amorphous silicon-oxygen-hydrogen (34 at.% Si, 8 at.% O and 58 at.% H, 2.287 g/cc) | ML-r2SCAN+rVV10 (remark: a learned potential made the glass) | energy of formation ΔEf -0.19 eV per atom
tantalum-manganese-phosphorus metallic glass (66 at.% Ta, 22 at.% Mn and 12 at.% P) | ML-r2SCAN (remark: a learned potential made the glass) | energy of formation ΔEf -0.07 eV per atom
iron-cobalt-aluminum-boron metallic glass (39 at.% Fe, 27 at.% Co, 15 at.% Al and 19 at.% B) | ML-r2SCAN (remark: a learned potential made the glass) | energy of formation ΔEf -0.06 eV per atom
amorphous Co64B31Ni5 | ML-r2SCAN (remark: a learned potential made the glass) | energy of formation ΔEf -0.02 eV per atom
amorphous indium-arsenic-tellurium-selenium (37 at.% In, 16 at.% As, 20 at.% Te and 27 at.% Se) | ML-r2SCAN+rVV10 (remark: a learned potential made the glass) | energy of formation ΔEf -0.33 eV per atom
amorphous silicon-arsenic-antimony-tellurium (33 at.% Si, 5 at.% As, 18 at.% Sb and 44 at.% Te) | ML-r2SCAN+rVV10 (remark: a learned potential made the glass) | energy of formation ΔEf 0.05 eV per atom
amorphous Ge15Se32S24Te29 | ML-r2SCAN+rVV10 (remark: a learned potential made the glass) | energy of formation ΔEf -0.04 eV per atom
a-(In0.95La0.05)2O3 | ML-r2SCAN+rVV10 (remark: a learned potential made the glass) | energy of formation ΔEf -1.88 eV per atom
amorphous La81V19 oxide | ML-r2SCAN+rVV10 (remark: a learned potential made the glass) | energy of formation ΔEf -3.55 eV per atom
amorphous Lu46Hf43Zr11 oxide | ML-r2SCAN+rVV10 (remark: a learned potential made the glass) | energy of formation ΔEf -3.76 eV per atom
amorphous germanium-antimony-tellurium-sulfur (5 at.% Ge, 4 at.% Sb, 86 at.% Te and 5 at.% S) | ML-r2SCAN+rVV10 (remark: a learned potential made the glass) | energy of formation ΔEf 0.10 eV per atom
amorphous Si92Mg8 oxynitride with 72% N | ML-r2SCAN+rVV10 (remark: a learned potential made the glass) | energy of formation ΔEf -1.54 eV per atom
a-Si-P-Y-O (cation ratio Si:P:Y = 62:21:17) | ML-r2SCAN+rVV10 (remark: a learned potential made the glass) | energy of formation ΔEf -2.98 eV per atom
amorphous H54B19N13C14 at 2.376 g/cm³ | ML-r2SCAN+rVV10 (remark: a learned potential made the glass) | energy of formation ΔEf -0.11 eV per atom
a-Hf-Ba-O (cation ratio Hf:Ba = 51:49) | ML-r2SCAN+rVV10 (remark: a learned potential made the glass) | energy of formation ΔEf -3.49 eV per atom
amorphous Si49Y29Al22 oxide | ML-r2SCAN+rVV10 (remark: a learned potential made the glass) | energy of formation ΔEf -3.29 eV per atom
amorphous Y85Si7N8 | ML-r2SCAN (remark: a learned potential made the glass) | energy of formation ΔEf -0.25 eV per atom
amorphous germanium-arsenic-selenium (37 at.% Ge, 18 at.% As and 45 at.% Se) | ML-r2SCAN+rVV10 (remark: a learned potential made the glass) | energy of formation ΔEf -0.09 eV per atom
amorphous Al-doped BaO (24 cation % Al) | ML-r2SCAN+rVV10 (remark: a learned potential made the glass) | energy of formation ΔEf -3.02 eV per atom
amorphous Zr73Mg27 oxide | ML-r2SCAN+rVV10 (remark: a learned potential made the glass) | energy of formation ΔEf -3.51 eV per atom
amorphous Ni54Co27Ge19 oxide | ML-r2SCAN+rVV10 (remark: a learned potential made the glass) | energy of formation ΔEf -1.63 eV per atom
amorphous Mn75Hf15Si10 oxide | ML-r2SCAN+rVV10 (remark: a learned potential made the glass) | energy of formation ΔEf -2.12 eV per atom
a-Nb18.6Ta14.6O34N32.7 | ML-r2SCAN+rVV10 (remark: a learned potential made the glass) | energy of formation ΔEf -2.08 eV per atom
a-(Zr0.85Si0.15)O2 | ML-r2SCAN+rVV10 (remark: a learned potential made the glass) | energy of formation ΔEf -3.55 eV per atom